Estimated by a model fitted to DFT

alpha-gallium nitride, carbon–nitrogen complex (C_i–N_i) / ML-estimated HSE06 / binding energy (positive if they attract) (between neutral defects): 2.25 eV
2H-tungsten diselenide, beryllium–oxygen complex (Be_W–O_Se) / ML-estimated HSE06 / binding energy (positive if they attract) (Be_W(-3) + O_Se(0) → Be_W–O_Se(-3)): 0.23 eV
GeO2 in P42/mnm, S migration by the vacancy mechanism, rutile, on O's site, paired with a vacancy of O, charge 0 / surrogate r2SCAN / migration barrier: 3.63 eV
monoclinic HZO in Pc, silicon–sodium complex (Si_Hf–Na_i), long-range-ordered alloy / ML-predicted HSE06 / binding energy (positive if they attract) (between neutral defects): 1.3 eV
theta-aluminum oxide, defect pair of interstitial chromium and interstitial vanadium / ML-predicted HSE06 (remark: shallow levels aren't counted) / transition level above valence band (+2/+1): 3.91 eV
baddeleyite (zirconium dioxide), hafnium–sulfur complex (Hf_Zr–S_O) / surrogate HSE06 / binding energy (positive if they attract) (Fermi level at the conduction band's bottom): 0.06 eV
β-silicon carbide, germanium–vacancy complex (Ge_Si–V_Si) / surrogate HSE06 / binding energy (positive if they attract) (Fermi level at the valence band's top): -0.03 eV
monoclinic hafnia in P21/c, palladium interstitial migration, triply positive / ML-r2SCAN / migration barrier: 3.5 eV
diamond-cubic carbon in Fd-3m, vacancy-mediated strontium diffusion on the carbon sublattice, doubly positive / surrogate r2SCAN / migration barrier: 7.45 eV
tetragonal SrTiO3 in I4/mcm, Fe on Ti's site next to Y on Ti's site / ML-estimated HSE06 (remark: shallow levels aren't counted) / transition level above valence band (0/-2): 0.94 eV
α-tin monoxide, aluminum–lanthanum complex (Al_Sn–La_Sn) / estimated HSE06 / binding energy (positive if they attract) (Al_Sn(-1) + La_Sn(-1) → Al_Sn–La_Sn(-2)): 0.03 eV
bixbyite indium(III) oxide, sulfur–antimony complex (S_O–Sb_In) / surrogate HSE06 (remark: shallow levels aren't counted) / transition level above valence band (+4/+2): 0.88 eV
hexagonal lanthana, carbon–hafnium complex (C_La–Hf_La) / surrogate HSE06 (remark: shallow levels aren't counted) / transition level above valence band (+3/+2): 0.49 eV
zinc-blende GaP in F-43m, vacancy of Ga next to a vacancy of Ga / ML-predicted HSE06 / binding energy (positive if they attract) (between neutral defects): 1.09 eV
CaF2 in Fm-3m, In on Ca's site next to interstitial Cl / ML-HSE06 / binding energy (positive if they attract) (between neutral defects): 4.32 eV
tungstenite (tungsten disulfide) in P63/mmc, zinc–fluorine complex (Zn_W–F_i) / surrogate HSE06 / binding energy (positive if they attract) (Zn_W(0) + F_i(-1) + h⁺ → Zn_W–F_i(0)): 0.52 eV